Estimated by a model fitted to DFT

Task: estimate the ML-estimated r2SCAN meta-GGA result for vanadium migration by the interstitial mechanism in GeO2 in P3121 (α-quartz, charge +3).
Answer: migration barrier 0.9 eV

Q: What does surrogate HSE06 give for Ag on Si's site next to Ga on Si's site in silicon?
A: The binding energy with the Fermi level at the conduction band's bottom is 0.29 eV.